Estimates, from a fitted model

For each compound: ML-estimated direct bandgap [electron volts]; ML-estimated modulus of rigidity [GPa]
KYZnTe3, 1.87, 13.8
Tl0.76Ag0.24In5S8, 2.47, 21.0
Nd0.9La0.1FeO3, 2.30, 81
Tl3Te4, 0.56, 7.9
SrDyAgSe3, 2.40, 26.9
Tm2GaP3, 1.29, 46.6
Br3N (P63/mcm), 2.55, 4.99
Al1.02In1.96Ga1.02P3.84N0.16, 2.16, 41.0
Si0.95Sn0.05 (Fd-3m), 1.72, 58
Sm4ZrGeSe3S6, 1.98, 33.7
La1.94Y0.06O3, 5.71, 44.8
HfMo4O13, 2.83, 29.4
Li2Zn2InSb3, 0.80, 22.0
Mg2.85Zn0.15As2O8, 5.82, 51
CsSrCl0.6I2.4, 5.37, 7.1
(SiH3NH3)3Bi2I9, 2.20, 5.7